Properties predicted by machine learning for materials that may not exist.

orthorhombic Ca5GeSb2 (No. 62) / ML-DFT-HSE06 / estimated band-gap energy: 0.85 eV
orthorhombic RbAc2AgS4 (No. 63) / ML-DFT-HSE06 / estimated band-gap energy: 2.65 eV
orthorhombic Lu2Al2Sb2O9 (No. 55) / ML-DFT-HSE06 / estimated band-gap energy: 4.07 eV
CoC5ONH5Cl2 (C2/c) / ML-DFT-HSE06 / estimated band-gap energy: 3.73 eV
Ga12Pb2O21 (P31) / ML-DFT-HSE06 / estimated band-gap energy: 2.39 eV
tetragonal Hf3Mo4S14 (No. 141) / ML-DFT-HSE06 / estimated band-gap energy: 1.12 eV
hexagonal Cd2AlPSe2 (No. 186) / ML-DFT-HSE06 / estimated band-gap energy: 2.14 eV
monoclinic Ag2ZnSnSeS3 (No. 8) / ML-DD-r²SCANH with spin-orbit coupling / estimated band-gap energy: 1.29 eV